Estimated by a model fitted to DFT

Formula  Theory  Remark  Result
ZrMo2(100) on top of PaAs(100)  ML-predicted r2SCAN+rVV10  -  work of interfacial separation 3.06 J/m2
P63/mmc Dy(0001) on Pnma Nb2C(201)  ML-predicted r2SCAN+rVV10  -  work of interfacial separation 3.56 J/m2
P4/mmm NbIr(101) on I4/mcm Ta2Si(112)  ML-predicted r2SCAN+rVV10  -  work of interfacial separation 4.84 J/m2
Hf(0001) on top of InGaSb2(100) [zincblende (110)]  ML-predicted r2SCAN+rVV10  this method failed a lab check: work of separation  work of interfacial separation 2.25 J/m2
TiTe2(0001) on top of BP(111)A  ML-predicted r2SCAN+rVV10  this method failed a lab check: work of separation  work of interfacial separation 0.6 J/m2
I41/a CaMoO4(001) on P4/mmm K2PdCl4(001)  ML-predicted r2SCAN+rVV10  -  work of interfacial separation 0.23 J/m2
Ta2C(0001) on top of ZnSe(111)A  ML-predicted r2SCAN+rVV10  this method failed a lab check: work of separation  work of interfacial separation 2.18 J/m2
Sc3InN(110) on top of Li(100)  ML-predicted r2SCAN+rVV10  -  work of interfacial separation 1.55 J/m2
bcc W(110) on top of Mg3Sb2(10-11)  ML-predicted r2SCAN+rVV10  this method failed a lab check: work of separation  work of interfacial separation 2.23 J/m2
Fm-3m RbI(110) on C2/c SrAl4O7(001)  ML-predicted r2SCAN+rVV10  -  work of interfacial separation 0.69 J/m2
Pm-3m MgPd(111) on Pmmn Cu3Sn(021)  ML-predicted r2SCAN+rVV10  -  work of interfacial separation 2.58 J/m2
I41md TaP(103) on Fm-3m LaSb(100)  ML-predicted r2SCAN+rVV10  -  work of interfacial separation 1.24 J/m2
Ti2Se(010) on top of fcc Co(110)  ML-predicted r2SCAN+rVV10  -  work of interfacial separation 4.05 J/m2
CaO(001) (rock salt type) covered by CuZn(110)  ML-predicted r2SCAN+rVV10  this method failed a lab check: a work of adhesion's change between two substrates  work of separation (WoS) 0.87 J/m2
Ti2N(210) on top of MgBe2N2(10-11)  ML-predicted r2SCAN+rVV10  this method failed a lab check: work of separation  work of interfacial separation 2.77 J/m2
Mo5Ge3(110) on top of CuAl2(101)  ML-predicted r2SCAN+rVV10  -  work of interfacial separation 3.22 J/m2
TaSe3(10-1) on top of Cs2ZrCl6(111)  ML-predicted r2SCAN+rVV10  this method failed a lab check: work of separation  work of interfacial separation 0.2 J/m2
Fm-3m Pt(111) on R-3c Zr3O(10-11)  ML-predicted r2SCAN+rVV10  -  work of interfacial separation 5.42 J/m2
Cs2O(0001) on top of InP(111)A  ML-predicted r2SCAN+rVV10  -  work of interfacial separation 0.43 J/m2
AuI(001) on top of SrZn2P2(0001)  ML-predicted r2SCAN+rVV10  -  work of interfacial separation 0.28 J/m2
MoP(0001) on top of Mg(0001)  ML-predicted r2SCAN+rVV10  -  work of interfacial separation 3.35 J/m2
CaSO4(100) on top of GaS(0001)  ML-predicted r2SCAN+rVV10  -  work of interfacial separation 0.24 J/m2
V3Sn(100) on top of HoS(100)  ML-predicted r2SCAN+rVV10  -  work of interfacial separation 1.93 J/m2
Hf3AlN(001) on top of PdHg(101)  ML-predicted r2SCAN+rVV10  -  work of interfacial separation 2.97 J/m2
Co2MnSi(111) on top of BiOBr(001)  ML-predicted r2SCAN+rVV10  this method failed a lab check: work of separation  work of interfacial separation 0.63 J/m2
PtIn2(110) on top of KCl(100)  ML-predicted r2SCAN+rVV10  this method failed a lab check: work of separation  work of interfacial separation 0.33 J/m2
Ge2As2Te5(0001) on top of YVO4(100)  ML-predicted r2SCAN+rVV10  -  work of interfacial separation 0.34 J/m2
Co2MnSn(111) on top of Mg2Sn(111)  ML-predicted r2SCAN+rVV10  this method failed a lab check: work of separation  work of interfacial separation 2.35 J/m2
Ti2AlN(0001) on top of Pt2Si(112)  ML-predicted r2SCAN+rVV10  -  work of interfacial separation 4.66 J/m2
I41/amd MoB(001) on Fm-3m Pt(110)  ML-predicted r2SCAN+rVV10  -  work of interfacial separation 4.72 J/m2
NbO(110) on top of MgRh2O4(100)  ML-predicted r2SCAN+rVV10  this method failed a lab check: work of separation  work of interfacial separation 4.82 J/m2
Nb2GaC(10-10) on top of Nb2AlC(10-10)  ML-predicted r2SCAN+rVV10  -  work of interfacial separation 4.68 J/m2